These calculated values have been blurred a little, so none is exact

formula  symmetry  case  functional  transition level above valence band (+1/0) [eV]
bixbyite In2O3  Ia-3  Sn_In–Zn_In  approximate hybrid DFT (HSE06)  0.84